Approximate values from a learned model

We ran ML-r2SCAN+rVV10 with HSE06 band edges on cubic CaO(100) grown on tetragonal HfSiO4(100) and found that its valence band offset (CaO relative to HfSiO4) is 1.76 eV. We ran ML-r2SCAN+rVV10 with HSE06 band edges on P-3m1 SnSe2(0001) on R-3m GeSb2Te4(0001) and found that its valence band offset (SnSe2 relative to GeSb2Te4) is -1.24 eV. When orthorhombic OsP2(001) grown on orthorhombic Ba3GeO(010) is calculated with ML-r2SCAN+rVV10 with HSE06 band edges, the valence band offset (OsP2 relative to Ba3GeO) is -0.66 eV. When trigonal SrMg2Sb2(0001) grown on hexagonal MoSe2(0001) is calculated with ML-r2SCAN+rVV10 with HSE06 band edges, the valence band offset (SrMg2Sb2 relative to MoSe2) is 1.11 eV.